# Surrogate-model predictions for materials that may not exist

When KTaO3/SrSnO3 on LaInO3(001) is calculated with an ML model of a dielectric-dependent hybrid + SOC (remark: this method failed a lab check), the E$_c$(SrSnO$_3$) - E$_c$(KTaO$_3$) is -0.05 eV. We ran an ML model of a dielectric-dependent hybrid + SOC on a KTa$_{0.5}$Nb$_{0.5}$O$_3$/KTa$_{0.25}$Nb$_{0.75}$O$_3$ heterostructure (substrate: NdScO$_3$(001)) (remark: this method failed a lab check) and found that its E$_c$(KTa$_{0.25}$Nb$_{0.75}$O$_3$) - E$_c$(KTa$_{0.5}$Nb$_{0.5}$O$_3$) is -0.22 eV. When a LaSc$_{0.25}$In$_{0.75}$O$_3$/calcium zirconate heterostructure (substrate: LaSc$_{0.25}$In$_{0.75}$O$_3$(001)) is calculated with an ML model of a dielectric-dependent hybrid + SOC (remark: this method failed a lab check), the E$_c$(CaZrO$_3$) - E$_c$(LaSc$_{0.25}$In$_{0.75}$O$_3$) is -0.02 eV. When a strontium hafnate/Ba$_{0.5}$Sr$_{0.5}$ZrO$_3$ heterostructure (substrate: BaZrO$_3$(001)) is calculated with an ML model of a dielectric-dependent hybrid + SOC (remark: this method failed a lab check), the E$_c$(Ba$_{0.5}$Sr$_{0.5}$ZrO$_3$) - E$_c$(SrHfO$_3$) is -0.76 eV. We ran an ML model of a dielectric-dependent hybrid + SOC on BaTiO3/BiAl0.25Sc0.75O3 on SrTiO3(001) (remark: this method failed a lab check) and found that its E$_c$(BiAl$_{0.25}$Sc$_{0.75}$O$_3$) - E$_c$(BaTiO$_3$) is 0.95 eV. We ran an ML model of a dielectric-dependent hybrid + SOC on a Sr$_{0.5}$Pb$_{0.5}$Zr$_{0.75}$Hf$_{0.25}$O$_3$/calcium stannate heterostructure (substrate: BaHf$_{0.75}$Ti$_{0.25}$O$_3$(001)) (remark: this method failed a lab check) and found that its E$_c$(CaSnO$_3$) - E$_c$(Sr$_{0.5}$Pb$_{0.5}$Zr$_{0.75}$Hf$_{0.25}$O$_3$) is -1.36 eV. When β-In0.5Ga1.5O3/β-Al0.5Ga1.5O3 on β-Al1.5Ga0.5O3(−201) is calculated with an ML model of a dielectric-dependent hybrid + SOC (remark: this method failed a lab check), the E$_c$(β-Al$_{0.5}$Ga$_{1.5}$O$_3$) - E$_c$(β-In$_{0.5}$Ga$_{1.5}$O$_3$) is 0.72 eV. We ran an ML model of a dielectric-dependent hybrid + SOC on KTaO3/PbHf0.25Ge0.75O3 on PbHf0.5Ge0.5O3(001) (remark: this method failed a lab check) and found that its E$_c$(PbHf$_{0.25}$Ge$_{0.75}$O$_3$) - E$_c$(KTaO$_3$) is 0.09 eV. We ran an ML model of a dielectric-dependent hybrid + SOC on a K$_{0.5}$Ag$_{0.5}$NbO$_3$/Ba$_{0.5}$Sr$_{0.5}$Zr$_{0.25}$Hf$_{0.75}$O$_3$ heterostructure (substrate: LaAlO$_3$(001)) (remark: this method failed a lab check) and found that its E$_c$(Ba$_{0.5}$Sr$_{0.5}$Zr$_{0.25}$Hf$_{0.75}$O$_3$) - E$_c$(K$_{0.5}$Ag$_{0.5}$NbO$_3$) is 2.41 eV. We ran an ML model of a dielectric-dependent hybrid + SOC on a barium titanate/BaHf$_{0.5}$Ti$_{0.5}$O$_3$ heterostructure (substrate: Ba$_{0.5}$Ca$_{0.5}$GeO$_3$(001)) (remark: this method failed a lab check) and found that its E$_c$(BaHf$_{0.5}$Ti$_{0.5}$O$_3$) - E$_c$(BaTiO$_3$) is 0.63 eV. We ran an ML model of a dielectric-dependent hybrid + SOC on a β-Al$_{0.75}$In$_{0.25}$GaO$_3$/β-Al$_{0.5}$In$_{0.25}$Ga$_{1.25}$O$_3$ heterostructure (substrate: β-In$_{0.5}$Ga$_{1.5}$O$_3$($\bar{2}$01)) (remark: this method failed a lab check) and found that its E$_c$(β-Al$_{0.5}$In$_{0.25}$Ga$_{1.25}$O$_3$) - E$_c$(β-Al$_{0.75}$In$_{0.25}$GaO$_3$) is -0.22 eV. We ran an ML model of a dielectric-dependent hybrid + SOC on CaZrO3/PbSn0.5Ti0.5O3 on SrTiO3(001) (remark: this method failed a lab check) and found that its E$_c$(PbSn$_{0.5}$Ti$_{0.5}$O$_3$) - E$_c$(CaZrO$_3$) is -1.85 eV. We ran an ML model of a dielectric-dependent hybrid + SOC on a LaAl$_{0.25}$Lu$_{0.75}$O$_3$/lanthanum aluminate heterostructure (substrate: SrTiO$_3$(001)) (remark: this method failed a lab check) and found that its E$_c$(LaAlO$_3$) - E$_c$(LaAl$_{0.25}$Lu$_{0.75}$O$_3$) is -1.44 eV. We ran an ML model of a dielectric-dependent hybrid + SOC on a β-Ga$_2$O$_3$/β-Al$_{1.25}$Ga$_{0.75}$O$_3$ heterostructure (substrate: β-Al$_{0.5}$In$_{0.25}$Ga$_{1.25}$O$_3$(010)) (remark: this method failed a lab check) and found that its E$_c$(β-Al$_{1.25}$Ga$_{0.75}$O$_3$) - E$_c$(β-Ga$_2$O$_3$) is 1.26 eV. We ran an ML model of a dielectric-dependent hybrid + SOC on Sr0.5Ca0.5SnO3/PbZrO3 on KTaO3(001) (remark: this method failed a lab check) and found that its E$_c$(PbZrO$_3$) - E$_c$(Sr$_{0.5}$Ca$_{0.5}$SnO$_3$) is -0.02 eV. When a PbZr$_{0.25}$Ge$_{0.75}$O$_3$/Sr$_{0.5}$Pb$_{0.5}$SnO$_3$ heterostructure (substrate: LaGaO$_3$(001)) is calculated with an ML model of a dielectric-dependent hybrid + SOC (remark: this method failed a lab check), the E$_c$(Sr$_{0.5}$Pb$_{0.5}$SnO$_3$) - E$_c$(PbZr$_{0.25}$Ge$_{0.75}$O$_3$) is 0.02 eV. We ran an ML model of a dielectric-dependent hybrid + SOC on SrHfO3/LaScO3 on YInO3(001) (remark: this method failed a lab check) and found that its E$_c$(LaScO$_3$) - E$_c$(SrHfO$_3$) is 0.35 eV. When PbHf0.75Ti0.25O3/CaTiO3 on Y0.5Bi0.5ScO3(001) is calculated with an ML model of a dielectric-dependent hybrid + SOC (remark: this method failed a lab check), the E$_c$(CaTiO$_3$) - E$_c$(PbHf$_{0.75}$Ti$_{0.25}$O$_3$) is -0.26 eV. When a β-Al$_{0.75}$Ga$_{1.25}$O$_3$/β-Al$_{0.5}$In$_{0.5}$GaO$_3$ heterostructure (substrate: β-Al$_{0.25}$In$_{0.25}$Ga$_{1.5}$O$_3$(001)) is calculated with an ML model of a dielectric-dependent hybrid + SOC (remark: this method failed a lab check), the E$_c$(β-Al$_{0.5}$In$_{0.5}$GaO$_3$) - E$_c$(β-Al$_{0.75}$Ga$_{1.25}$O$_3$) is -0.57 eV. We ran an ML model of a dielectric-dependent hybrid + SOC on SrZrO3/PbZr0.75Ti0.25O3 on LaInO3(001) (remark: this method failed a lab check) and found that its E$_c$(PbZr$_{0.75}$Ti$_{0.25}$O$_3$) - E$_c$(SrZrO$_3$) is -1.39 eV. We ran an ML model of a dielectric-dependent hybrid + SOC on a β-Al$_{0.75}$Ga$_{1.25}$O$_3$/β-Al$_{0.25}$In$_{0.25}$Ga$_{1.5}$O$_3$ heterostructure (substrate: β-Al$_{1.25}$Ga$_{0.75}$O$_3$(010)) (remark: this method failed a lab check) and found that its E$_c$(β-Al$_{0.25}$In$_{0.25}$Ga$_{1.5}$O$_3$) - E$_c$(β-Al$_{0.75}$Ga$_{1.25}$O$_3$) is -0.90 eV. We ran an ML model of a dielectric-dependent hybrid + SOC on a β-Al$_{1.5}$Ga$_{0.5}$O$_3$/β-Al$_{0.75}$In$_{0.25}$GaO$_3$ heterostructure (substrate: β-Ga$_2$O$_3$(010)) (remark: this method failed a lab check) and found that its E$_c$(β-Al$_{0.75}$In$_{0.25}$GaO$_3$) - E$_c$(β-Al$_{1.5}$Ga$_{0.5}$O$_3$) is -0.95 eV. We ran an ML model of a dielectric-dependent hybrid + SOC on a SrZr$_{0.5}$Ti$_{0.5}$O$_3$/barium stannate heterostructure (substrate: PrScO$_3$(001)) (remark: this method failed a lab check) and found that its E$_c$(BaSnO$_3$) - E$_c$(SrZr$_{0.5}$Ti$_{0.5}$O$_3$) is -1.49 eV. When CaHfO3/SrZrO3 on BaTiO3(001) is calculated with an ML model of a dielectric-dependent hybrid + SOC (remark: this method failed a lab check), the E$_c$(SrZrO$_3$) - E$_c$(CaHfO$_3$) is -0.85 eV.